Predictions of a model fitted to DFT for materials that may not exist:

We ran ML-r2SCAN+U shifted to the HSE06 gap on HfTaVO6 (P42nm) and found that its predicted onset above band gap is 0.114 eV. When Ag16AuB15O32 (P1) is calculated with ML-r2SCAN shifted to the HSE06 gap, the Abbe number is 14.3. When Sm4Sb7RhAu4 (I4) is calculated with ML-r2SCAN+rVV10 (remark: 4f moments left out), the magnetic moment is 0.000 μB/atom. We ran ML-DFT-r2SCAN on BiNb8 (Im-3) and found that its reflectance (450 nm) is 54.7 %. When Sr2FeNbO6 (P21/c) is calculated with ML-r2SCAN+U shifted to the HSE06 gap, the refractive index at 589 nm is 2.22. We ran ML-DFT-r2SCAN on Ga3Fe16Co9Pd8 (Pmm2) and found that its permittivity at 633 nm (ε2) is 21.5. We ran ML-DFT-r2SCAN on La2CoZnSi4 (Amm2) and found that its lowest plasmon is 14.9 eV. When Mg2InAs2 (C2/m) is calculated with ML-DFT-r2SCAN, the mean interband ε2 from 800 to 2500 nm is 5.9. We ran ML-DFT-r2SCAN on Ba2Ni12Sb3P6Au (P-4m2) and found that its resistivity times mean free path along best axis is 9.8 ×10⁻¹⁶ Ω m². When a Cl interstitial defect in GeSi2O6 (C2/c) is calculated with ML-r2SCAN, against HSE06's band edges, the defect's deepest level, from the nearer band edge is 2.39 eV. When Ca2OTe (P4/nmm) is calculated with ML-r2SCAN shifted to the HSE06 gap, the refractive index at 589 nm (across c) is 2.36. We ran ML-r2SCAN+rVV10 on Sr3GaN3 (I41/a) (T/K = 300) and found that its frequency below which heat is carried (50%) is 49.3 cm-1.